Properties predicted by machine learning for known or invented materials.

With ML-r2SCAN with HSE06's shift, we obtain for a-Si–Al–O–N (28.6 at.% Si, 13.5 at.% Al, 19.1 at.% O and 38.8 at.% N) (remark: a learned potential made the glass; this method failed a lab check) an estimated Eg (Tauc) of 4.9 eV.
With ML-r2SCAN with HSE06's shift, we obtain for amorphous Mg26Te68Se6 (remark: a learned potential made the glass; this method failed a lab check) an estimated Eg (Tauc) of 1.1 eV.
With ML-r2SCAN with HSE06's shift, we obtain for amorphous Zr82Ta18 oxide (remark: a learned potential made the glass; this method failed a lab check) an estimated Eg (Tauc) of 4.9 eV.
Calculations on a-Ta–Zr–O (16.2 at.% Ta, 14.4 at.% Zr and 69.4 at.% O) with ML-r2SCAN with HSE06's shift (remark: a learned potential made the glass; this method failed a lab check) yield an estimated Eg (Tauc) of 4.8 eV.
Calculations on a-Si–Al–Zr–O–N (28.1 at.% Si, 8.3 at.% Al, 3.2 at.% Zr, 31.4 at.% O and 29 at.% N) with ML-r2SCAN with HSE06's shift (remark: a learned potential made the glass; this method failed a lab check) yield an estimated Eg (Tauc) of 4.0 eV.
With ML-r2SCAN with HSE06's shift, we obtain for a-Al–Ta–Hf–O (25.3 at.% Al, 8.3 at.% Ta, 2.5 at.% Hf and 63.8 at.% O) (remark: a learned potential made the glass; this method failed a lab check) an estimated Eg (Tauc) of 5.0 eV.
With ML-r2SCAN with HSE06's shift, we obtain for amorphous Cu66Mg25Hf9 oxide (remark: a learned potential made the glass; this method failed a lab check) an estimated Eg (Tauc) of 3.5 eV.
Calculations on amorphous N69Ti31 oxide with ML-r2SCAN with HSE06's shift (remark: a learned potential made the glass; this method failed a lab check) yield an estimated Eg (Tauc) of 3.9 eV.